Values estimated by a neural network for known or invented materials.

ML-r2SCAN+rVV10 predicts that TiN(001) on CaZrO3(001) (orthorhombic perovskite structure) (remark: this method failed a lab check) has a work of separation of 1.39 J/m². ML-r²SCAN predicts that amorphous Ir61B20Ti19 (remark: a learned potential made the glass) has a density of 14.63 g/cm³. ML-r²SCAN predicts that N15SiB2Ru6(010) surface (space group Pmmn) has a work function of 5.02 eV. ML-r²SCAN predicts that Fe6CrSi(112) surface (space group P4/mmm) has a surface energy of 2.28 J/m².